# Estimates from a network trained on simulations (not first-principles results)

At the ML-r2SCAN+rVV10 with HSE06 band edges level, the Cu(111)–single-layer antimonene interface (remark: this method failed a lab check) shows a Schottky barrier to the conduction band of 0.7 eV.
At the ML-r2SCAN level, KAs4N7 (Pnma) shows a static k value of 11.
At the ML-r2SCAN level, the ScPtCu2 (0 1 0) surface (Pmmn) shows a vacuum work function of 4.2 eV.
At the ML-r2SCAN+rVV10 with HSE06 band edges level, MgAg(100) on SrIn2O4(001) (remark: this method failed a lab check) shows a Schottky barrier to the conduction band of -0.1 eV.